Neither calculated nor measured, every value below is a machine-learned model's estimate of what the named method would find. Some random noise has been added.

Checked the ML-predicted r2SCAN film-substrate work of separation (including relaxation, with the impurity remaining on the surface where it is more stable) for a layer of TiN(001) on a substrate of ε-TaN-type TaN(11-20) with 7.7e14 S atoms per square centimetre sandwiched between them (remark: not checked against measurements) and got 0.03 J/m2.
For the defect-pair binding energy of an interstitial Pd atom in the first coordination shell of Ge on the Zn sublattice in wurtzite ZnO (remark: all defects neutral), ML-predicted HSE06 yields about 0.7 eV.
In this work, the binding energy (cost of moving the two defects far apart, all species neutral) for Br occupying one Se site adjacent to substitutional Li on the Zn site in zinc-blende ZnSe at the ML-predicted HSE06 level is 3.1 eV.
Next is a layer of NiAl(110) on a substrate of α-MoB-type WB(112) with F at 11.3 atoms per nm² sandwiched between them (remark: not checked against measurements), where ML-predicted r2SCAN puts the relaxed work of separation at 0.7 J/m².
This section concerns a substitutional Sn atom at the buried interface of HfH2-covered Si(001) (remark: an idealized interface), whose segregation energy (best interface site versus semiconductor bulk, negative values favour pile-up) in ML-predicted r2SCAN is -0.5 eV.
Property: relaxed separation energy per unit area; system: an overlayer of Rh(111) on β-gallia-type Ga2O3(100) with 10.4 atoms of Si per square nanometre at the buried interface (remark: this method failed a lab check: a work of adhesion's change between two substrates); ML-predicted r2SCAN+rVV10 value: 0.6 J/m2.
The neutral-pair binding energy obtained with ML-predicted HSE06 for an extra Pt atom between lattice sites next to C at a site normally held by O in Sc2O3 (Ia-3) is 5.3 eV.
The short answer is that the ML-predicted r2SCAN segregation energy (negative when the best interface site is more stable than a site inside the semiconductor) for B on a host lattice site in the interfacial region of IrSi/SiGe(001) (remark: an idealized interface) is 0.08 eV.
